| compound | theory | remark | effective work function [eV] |
|---|---|---|---|
| CoZn gate electrode on a-HfO2, with 4.5 O/nm² at the interface | ML-r²SCAN | a learned potential made the glass; this method failed a lab check | 4.56 |